Estimates for ideal, clean interfaces

compound; theory; remark; work of separation [J/m²]
tetragonal Sn(101)/orthorhombic Pd3S(001) interface; ML-r²SCAN+rVV10; -; 2.67
bcc Mo(111)/cubic Li2S(110) interface; ML-r²SCAN+rVV10; this method failed a lab check: work of separation; 1.49
β-Mo2N(101)/anti-ThCr2Si2-type La2BiO2(101) interface; ML-r²SCAN+rVV10; -; 2.58
orthorhombic HfSi(110)/hexagonal Tm(0001) interface; ML-r²SCAN+rVV10; -; 2.88
cubic NiMnSb(110)/cubic Cs2PtCl6(110) interface; ML-r²SCAN+rVV10; this method failed a lab check: work of separation; 0.91
marcasite-type CuSe2(010)/cubic NbRuSb(110) interface; ML-r²SCAN+rVV10; this method failed a lab check: work of separation; 1.73
tetragonal Mn2Au(001)/trigonal ZrTe2(0001) interface; ML-r²SCAN+rVV10; -; 1.3
rhombohedral Bi4Se3(0001)/orthorhombic TiSi(001) interface; ML-r²SCAN+rVV10; -; 0.9